P6̄m2 TaN (101̄0)/P6₃/mmc SrCuAs (0001) interface / ML-r2SCAN+rVV10 with HSE06 band edges (remark: this method failed a lab check) / Ec − EF at the interface 0.91 eV
MnRh₃(211) (Pm3̄m) / ML-r2SCAN / meta-GGA (r2SCAN) adsorption energy for *H -0.65 eV
amorphous Si60Ta30La10 oxide / ML-HSE06 (remark: a learned potential made the glass) / predicted band gap including tail states 5.23 eV
BaGe₀.₅Hf₀.₅O₃/Ba₀.₅Sr₀.₅Hf₀.₂₅Ti₀.₇₅O₃, strained to KNbO₃ (001) / an ML model of a dielectric-dependent hybrid with spin–orbit coupling (remark: this method failed a lab check) / conduction band offset Ec(Ba₀.₅Sr₀.₅Hf₀.₂₅Ti₀.₇₅O₃) − Ec(BaHf₀.₅Ge₀.₅O₃) -2.60 eV
Hf2RuAl (Fm-3m), (110) surface / ML-r2SCAN / surface energy per unit area 1.45 J/m2
GdBiO₃ (Pnma), substitutional nitrogen impurity at the oxygen site (N_O) / ML-r2SCAN with HSE06 band edges (remark: further charges may be stable) / (−/0) charge transition level above the VBM 0.99 eV
Ba₂CuS₆O₆N₆ (R3̄), neutral barium vacancy defect (Vac_Ba), Ba-rich / ML-r2SCAN / formation enthalpy 9.10 eV
LaCuZrN₂ (P4/nmm), neutral nitrogen vacancy defect (Vac_N), N-rich / ML-r2SCAN / formation enthalpy 3.01 eV
I4₁/amd YPO₄ (110)/Pnma MoO₃ (100) heterostructure / ML-r2SCAN+rVV10 with HSE06 band edges / valence band offset Ev(YPO₄) − Ev(MoO₃) 1.18 eV
Ge₀.₆₈₇₅Si₀.₃₁₂₅/Al₀.₈₇₅Ga₀.₁₂₅As₀.₈₁₂₅P₀.₁₈₇₅, strained to Si (001) / ML-HSE06 with spin–orbit coupling (remark: this method failed a lab check) / conduction band offset Ec(Al₀.₈₇₅Ga₀.₁₂₅As₀.₈₁₂₅P₀.₁₈₇₅) − Ec(Si₀.₃₁₂₅Ge₀.₆₈₇₅) -0.11 eV
ZrS₃ (P2₁/m), substitutional fluorine impurity at the sulfur site (F_S), in the growth that favours it most / ML-r2SCAN+rVV10 with HSE06 band edges (remark: further charges may be stable) / formation energy ΔEf with the Fermi level at the center of the bandgap 0.98 eV
monolayer GaS on Ca2N / ML-r2SCAN+rVV10 / unrelaxed work of separation W_sep 1.38 J/m2